Within ML-r2SCAN with HSE06 band edges, Be at the B position (Be_B) in cubic B1 P1 (space group F-43m) (remark: further charges may be stable) is found to have an ε(0/-1) − Ev of 0.15 eV.
Within ML-DD-RSH-CAM, As at the S position (As_S) in orthorhombic Cs2 S3 V1 (space group Cmcm) (remark: further charges may be stable) is found to have an ε(0/-1) − Ev of 2.13 eV.
An Al self-interstitial (Al_i) in rhombohedral Al4 F27 Li3 Mg6 (space group R-3) was studied in ML-HSE06 (remark: further charges may be stable), where its ε(0/-1) − Ev equals 8.71 eV.
Within ML-r2SCAN with HSE06 band edges, a F self-interstitial (F_i) in monoclinic Ag1 B3 Ba3 Ca1 F20 (space group C2/m) (remark: further charges may be stable) is found to have an ε(0/-1) − Ev of 1.96 eV.
Within ML-DD-RSH-CAM, Ni at the Al position (Ni_Al) in rhombohedral Al2 Mg1 S4 (space group R-3m) (remark: further charges may be stable) is found to have an ε(0/-1) − Ev of 0.75 eV.
Al at the Ca position (Al_Ca) in orthorhombic Ca1 F2 (space group Pnma) was studied in ML-HSE06 (remark: further charges may be stable), where its ε(0/-1) − Ev equals 8.36 eV.
Within ML-HSE06, Zr at the Si position (Zr_Si) in hexagonal N4 Si3 (space group P63/m) (remark: further charges may be stable) is found to have an ε(0/-1) − Ev of 4.53 eV.
Within ML-r2SCAN+rVV10 with HSE06 band edges, Sb on Si's site in SiS2 (space group P21/c) (remark: further charges may be stable) is found to have an ε(0/-1) − Ev of 2.17 eV.
Within ML-r2SCAN+rVV10 with HSE06 band edges, N at the Se position (N_Se) in monoclinic La1 Sc1 Se3 (space group C2/m) (remark: further charges may be stable) is found to have an ε(0/-1) − Ev of 0.04 eV.
Interstitial P in Al2SbP (space group I-42d) was studied in ML-r2SCAN+rVV10 with HSE06 band edges (remark: further charges may be stable), where its ε(0/-1) − Ev equals 0.92 eV.
N at the S position (N_S) in monoclinic B1 S2 (space group P21/c) was studied in ML-HSE06 (remark: further charges may be stable), where its ε(0/-1) − Ev equals 1.12 eV.
Within ML-r2SCAN with HSE06 band edges, an Ag vacancy (V_Ag) in orthorhombic Ag2 Hg1 S4 Si1 (space group Pmn21) (remark: further charges may be stable) is found to have an ε(0/-1) − Ev of 0.08 eV.
Nb on W's site in WMoS4 (space group Amm2) was studied in ML-HSE06 (remark: further charges may be stable), where its ε(0/-1) − Ev equals 0.09 eV.
Within ML-HSE06, Co at the Sc position (Co_Sc) in monoclinic O7 Sc2 Si2 (space group C2/m) (remark: further charges may be stable) is found to have an ε(0/-1) − Ev of 2.20 eV.
P vacancy in Ti(PO4)F (space group C2/c) was studied in ML-r2SCAN with HSE06 band edges (remark: further charges may be stable), where its ε(0/-1) − Ev equals 2.36 eV.
Within ML-r2SCAN+rVV10 with HSE06 band edges, Co at the Au position (Co_Au) in orthorhombic Au2 O10 Se3 (space group Cmc21) (remark: further charges may be stable) is found to have an ε(0/-1) − Ev of 2.30 eV.
Ni at the Ta position (Ni_Ta) in monoclinic O3 Rb1 Ta1 (space group C2/m) was studied in ML-HSE06 (remark: further charges may be stable), where its ε(0/-1) − Ev equals 1.29 eV.
Within ML-r2SCAN with HSE06 band edges, Mg on In's site in Cu3In2GaSe6 (space group C2) (remark: further charges may be stable) is found to have an ε(0/-1) − Ev of 0.03 eV.
Within ML-r2SCAN with HSE06 band edges, F on O's site in MgGeO3 (space group R-3) (remark: further charges may be stable) is found to have an ε(0/-1) − Ev of 5.31 eV.
Within ML-HSE06, antisite N on the Sn sublattice (N_Sn) in orthorhombic N4 P2 Sn1 (space group Cmm2) (remark: further charges may be stable) is found to have an ε(0/-1) − Ev of 1.41 eV.
A H interstitial (H_i) in tetragonal Ba1 Pt2 S3 (space group P41212) was studied in ML-r2SCAN with HSE06 band edges (remark: further charges may be stable), where its ε(0/-1) − Ev equals 1.49 eV.
Within ML-r2SCAN+rVV10 with HSE06 band edges, Mg at the Ga position (Mg_Ga) in tetragonal ordered AgIn0.5Ga0.5Te2 (space group I-4) (remark: further charges may be stable) is found to have an ε(0/-1) − Ev of 0.03 eV.
Within ML-HSE06, O at the F position (O_F) in hexagonal F10 K1 Lu3 (space group P63mc) (remark: further charges may be stable) is found to have an ε(0/-1) − Ev of 3.59 eV.
Within ML-r2SCAN with HSE06 band edges, Al on Ti's site in Ba2TiO4 (space group I4/mmm) (remark: further charges may be stable) is found to have an ε(0/-1) − Ev of 0.73 eV.
I at the O position (I_O) in monoclinic K2 Li2 O4 Pb1 (space group C2/m) was studied in ML-PBE0 (remark: further charges may be stable), where its ε(0/-1) − Ev equals 3.19 eV.
N on Te's site in Bi2Te2Se (space group R-3m) was studied in ML-HSE06 (remark: further charges may be stable), where its ε(0/-1) − Ev equals 0.00 eV.
Within ML-DD-RSH-CAM, N at the Te position (N_Te) in orthorhombic Cu1 Sc1 Sr1 Te3 (space group Pnma) (remark: further charges may be stable) is found to have an ε(0/-1) − Ev of 0.01 eV.
A Cr vacancy (V_Cr) in hexagonal Cr17 Er1 O47 Sn10 (space group P63/m) was studied in ML-HSE06 (remark: further charges may be stable; 4f levels left out), where its ε(0/-1) − Ev equals 1.29 eV.
F at the O position (F_O) in monoclinic Au1 O4 P1 (space group C2/c) was studied in ML-r2SCAN with HSE06 band edges (remark: further charges may be stable), where its ε(0/-1) − Ev equals 3.01 eV.
Within ML-r2SCAN with HSE06 band edges, a Cr vacancy (V_Cr) in monoclinic Cr1 Mg1 O4 (space group P2/c) (remark: further charges may be stable) is found to have an ε(0/-1) − Ev of 1.76 eV.
O at the S position (O_S) in monoclinic Mg3 S1 Se2 (space group Cc) was studied in ML-r2SCAN+rVV10 with HSE06 band edges (remark: further charges may be stable), where its ε(0/-1) − Ev equals 4.01 eV.
Within ML-HSE06, N on Te's site in MoTe2 (space group P63/mmc) (remark: further charges may be stable) is found to have an ε(0/-1) − Ev of 0.48 eV.